Rough figures, taken from calculations and perturbed at random.

The approximate r2SCAN+rVV10 with HSE06 band edges prediction for the electron barrier of TaN(10-11) (P-62m)/SrWO4(001) (remark: this method failed a lab check: a barrier's change between two metals on one substrate) is 0.05 eV.
The approximate HSE06 binding energy (positive if they attract) (between neutral defects) for the gallium–gallium complex (Ga(Sn)–Ga(Sn)) in alpha-tin monoxide is 0.2 eV.
The segregation energy (from the interior of Si) that approximate r2SCAN assigns to Cu as an interstitial at the interface of Ge on Si(001) (0.84×10¹⁴ per cm²) (remark: another sort of site lies lower) is about 0.0 eV.
Question: For the S-doped Cu Σ19(116) grain boundary (interstitial site 1 + large-volume substitutional site) with a vacancy at the small-volume site, what is the segregation energy per defect in approximate r2SCAN? Answer: -0.65 eV.
In the case of largely disordered AlZn/amorphous HfO2, with 2 interfacial O atoms per nm² (remark: a learned potential made the glass), the unrelaxed work of separation from approximate r2SCAN is about 2.20 J/m².
